Approximate values: calculated results with some random noise added.

Here the metastable (−/2−) defect level above the top of the valence band for a vacancy on the Al sublattice next to a Mg dopant on an Al site (VAl–MgAl) in rhombohedral perovskite AlLaO3 is given by approximate HSE06 as about 1.5 eV.
Density functional theory with approximate HSE06 puts the metastable (+/0) defect level above the top of the valence band for a Hf dopant on an Y site next to a Ge dopant on an Y site (HfY–GeY) in C-type O3Y2 at about 2.41 eV.
Method: approximate r2SCAN; property: metastable (0/−) defect level above the top of the valence band; structure: H in an interstitial position next to substitutional Ge (H_i–Ge_Si) in Si-I; value: 0.5 eV.
For F in an interstitial position next to a Mg dopant on a Hf site (F_i–Mg_Hf) in monoclinic HfO2 (remark: Mg_Hf–F_i can rearrange into a lower defect), the approximate HSE06 metastable (2−/3−) defect level above the top of the valence band is about 1.9 eV.
If you need the metastable (0/−) defect level above the top of the valence band for F on O's site next to Zr on Hf's site in HfO2 (Pca21), approximate HSE06 gives about 5.4 eV.
The approximate HSE06 functional places the metastable (4+/3+) defect level above the top of the valence band for a vacancy on the O sublattice next to a vacancy on the O sublattice (VO–VO) in rhombohedral AlLaO3 (R-3c) at 3.46 eV.
The approximate r2SCAN value of the metastable (3−/4−) defect level above the top of the valence band for H in an interstitial position next to a Ge dopant on an Y site (H_i–Ge_Y) in cubic O3Y2 (remark: some electrons of Ge_Y–H_i(-4) may be the host's own) is 4.4 eV.
In this work, the metastable (2+/+) defect level above the top of the valence band for a native Ga interstitial next to an As dopant on a N site (Ga_i–As_N) in wurtzite GaN at the approximate HSE06 level is about 0.92 eV.
The approximate r2SCAN value of the metastable (2+/+) defect level above the top of the valence band for a N dopant on an O site next to a La dopant on a Hf site (NO–LaHf) in tetragonal HfO4Si (I41/amd) (remark: La_Hf–N_O(+1) has rearranged away from the named sites; the host may rearrange around La_Hf–N_O(+1)) is 0.05 eV.
When a P dopant on a Si site next to a F dopant on an O site (PSi–FO) in alpha-quartz O2Si (P3221) (remark: F_O–P_Si(+2) may not be converged) is treated with approximate HSE06, the metastable (2+/+) defect level above the top of the valence band is about 3.14 eV.
For a N dopant on an O site next to an Al dopant on a Zr site (NO–AlZr) in m-O2Zr, we find the approximate r2SCAN metastable (2+/+) defect level above the top of the valence band to be about 1.9 eV.
The metastable (−/2−) defect level above the top of the valence band obtained with approximate r2SCAN for a C dopant on an Al site (CAl) in sapphire (Al2O3) is about 5.22 eV.
